Values estimated by a neural network (not simulated directly)

According to ML-DFT-HSE06, KSrSbO4 (I4mm, tetragonal) has a predicted band gap of 3.89 eV.

At the ML-r2SCAN+rVV10 level, bilayer Mn(OH)2 (remark: this method failed a lab check) shows an ideal work of separation of 0.568 J/m2.

According to ML-DFT-r2SCAN, Mg2In8Ga (P4/mmm, tetragonal) has a shear modulus of 7.2 GPa.

According to ML-HSE06 + spin-orbit coupling, Al0.875Ga0.125Sb/In0.5Al0.125Ga0.375Sb on GaSb(001) (remark: this method failed a lab check) has a band offset VBM(Al0.875Ga0.125Sb) − VBM(In0.5Al0.125Ga0.375Sb) of -0.48 eV.

At the ML-r2SCAN+rVV10 level, the (112) surface of K2YbCdAs2 (P-4m2) shows a surface energy per unit area of 0.52 J/m2.

At the ML-r2SCAN and r2SCAN+rVV10 level, BaMgGeS4 (Fdd2) shows an ε_inf of 4.36.

According to ML-r2SCAN+rVV10 with HSE06 band edges, the Vac_H defect in benzenesulfonamide (Pc, monoclinic) (remark: further charges may be stable) has a (-/0) charge transition level above the VBM of 3.54 eV.

According to ML-DFT-r2SCAN, ScTi2C (Cmmm) has an unscreened plasma frequency of 3.00 eV.